compound; theory; remark; formation energy [eV/atom]
amorphous Si52B31Al17 oxynitride with 41% N; ML-r2SCAN+rVV10; a learned potential made the glass; -2.04
amorphous TiCaOxNy (Ti:Ca = 51:49, O:N = 73:27); ML-r2SCAN+rVV10; a learned potential made the glass; -2.82
amorphous AlYOxNy (Al:Y = 59:41, O:N = 88:12); ML-r2SCAN+rVV10; a learned potential made the glass; -3.23
amorphous Zr0.53B0.26Si0.21O1.87; ML-r2SCAN+rVV10; a learned potential made the glass; -3.22
amorphous Si47Ca36Ge17 oxide; ML-r2SCAN+rVV10; a learned potential made the glass; -2.90
amorphous Sr70Mg30 oxide; ML-r2SCAN+rVV10; a learned potential made the glass; -2.89
amorphous Mg45Al35Si20 oxide; ML-r2SCAN+rVV10; a learned potential made the glass; -3.06
amorphous Sb69Te31; ML-r2SCAN+rVV10; a learned potential made the glass; 0.07
amorphous Al79N21; ML-r2SCAN; a learned potential made the glass; -0.38
amorphous Si0.71Ca0.18P0.11O1.875; ML-r2SCAN+rVV10; a learned potential made the glass; -2.97
amorphous As85Y15 oxynitride with 39% N; ML-r2SCAN+rVV10; a learned potential made the glass; -1.35
amorphous Pb20S22Se58; ML-r2SCAN+rVV10; a learned potential made the glass; -0.07
amorphous Pb36Te23S41; ML-r2SCAN+rVV10; a learned potential made the glass; -0.29
amorphous As22Al25Se53; ML-r2SCAN+rVV10; a learned potential made the glass; -0.55
amorphous Zr0.68Al0.22Hf0.1O1.89; ML-r2SCAN+rVV10; a learned potential made the glass; -3.58
amorphous Ti54Ba35Ta11 oxide; ML-r2SCAN+rVV10; a learned potential made the glass; -3.35